| Crystal | Space group | Case | Functional | Remark | Result |
|---|---|---|---|---|---|
| hexagonal ZnS(10-10)/Lu$_{2}$Si$_{2}$O$_{7}$(110) junction | - | - | ML-r2SCAN+rVV10 | this method failed a lab check | W$_{sep}$ 0.7 J/m2 |
| Ti$_{0.45}$Si$_{0.34}$Al$_{0.11}$Sc$_{0.1}$O$_{1.9}$ glass | - | - | an ML model of a learned potential | - | ρ$_{mass}$ 3.2 g cm⁻³ |
| SiTiO$_{x}$ glass (Si:Ti = 87:13) | - | - | ML-r2SCAN+rVV10 | a learned potential made the glass | mass density ρ$_{m}$ 2.3 g cm⁻³ |
| Ti3V3C | Fd-3m | (110) surface | ML-r²SCAN | - | electron work function 3.7 eV |
| HfNbB$_{4}$ | Immm | - | ML-r²SCAN | - | shear modulus of elasticity 235 GPa |
| TaV$_{3}$Hg$_{8}$Sb$_{4}$ | P4mm | - | ML-r²SCAN | - | heat of formation 0.0 eV atom⁻¹ |
| SnO | Fm-3m | (100) surface | ML-RPBE | - | ΔE_H (RPBE) 0.5 eV |
| Y(SeO3)F | P-1 | (010) surface, from the bulk band edges | ML-HSE | - | ionisation energy 8.1 eV |
| La$_{8}$Fe$_{7}$SiTcSn$_{14}$ | R-3m | - | ML-r²SCAN | - | shear modulus of elasticity 41 GPa |
| YAl$_{0.5}$Sc$_{0.5}$O$_{3}$/CaSnO$_{3}$ heterostructure (substrate: KTa$_{0.5}$Nb$_{0.5}$O$_{3}$(001)) | - | - | an ML model of a dielectric-dependent hybrid + SOC | this method failed a lab check | CBO (CaSnO$_{3}$ − YAl$_{0.5}$Sc$_{0.5}$O$_{3}$) -2.5 eV |
| Ca$_{2}$Ag$_{12}$In$_{7}$ | P-6 | - | ML-r²SCAN | - | predicted energy gap 0.0 eV |
| Hf4CuSi4 on Si(111) | - | - | ML-r2SCAN with HSE06 band edges | this method failed a lab check | electron injection barrier 0.3 eV |
| Te$_{0.66}$Ge$_{0.16}$S$_{0.12}$Se$_{0.06}$ glass | - | - | ML-r2SCAN+rVV10 | a learned potential made the glass | mass density ρ$_{m}$ 5.1 g cm⁻³ |
| Si/Al$_{0.625}$Ga$_{0.375}$As$_{0.375}$Sb$_{0.625}$ heterostructure (substrate: InP(001)) | - | - | ML-HSE06 + SOC | this method failed a lab check | VBO (Si − Al$_{0.625}$Ga$_{0.375}$As$_{0.375}$Sb$_{0.625}$) -0.2 eV |
| TiMoC$_{2}$ | Pmmm | - | ML-r2SCAN, quasi-harmonic to first order | - | average linear CTE at room temperature (r2SCAN) 6 ppm/°C |
| SiO$_{2}$(100) (P4$_{1}$2$_{1}$2)/Bi$_{2}$S$_{3}$(100) heterojunction | - | - | ML-r2SCAN+rVV10 with HSE06 band edges | - | VBO (SiO$_{2}$ − Bi$_{2}$S$_{3}$) -2.4 eV |
| Si0.8125Ge0.15625Sn0.03125/ZnSe on Si0.25Ge0.75(001) | - | - | ML-HSE06 + SOC | this method failed a lab check | CBO (ZnSe − Si$_{0.8125}$Ge$_{0.15625}$Sn$_{0.03125}$) 0.4 eV |
| Fr$_{2}$RaSrBi$_{2}$ | P-4m2 | - | ML-r2SCAN+rVV10 | - | effective mass of a hole (m*$_{h}$) 1.6 mₑ |
| Cmcm NiB(010) on P4/mbm Nb3Si2(110) | - | - | ML-r2SCAN+rVV10 | this method failed a lab check | W$_{sep}$ 3.9 J/m2 |
| Fe(110) on Mo2B(101) (CuAl2 structure) | - | - | ML-r2SCAN+rVV10 | this method failed a lab check | W$_{sep}$ 4.8 J/m2 |
| single-layer SnO in contact with CoSi$_{2}$(111) | - | - | ML-r2SCAN+rVV10 | - | unrelaxed work of separation W$_{sep}$ 1.2 J/m2 |
| Sb$_{4}$Co$_{2}$Au | R-3m | - | ML-r²SCAN | - | incompressibility 100 GPa |
| MoVW(105) slab | I4mm | - | ML-r²SCAN | - | surface energy 3.4 J/m2 |
| RbSb$_{2}$F$_{7}$ | P2$_{1}$/c | - | ML-r2SCAN+rVV10 | - | predicted energy gap 4.8 eV |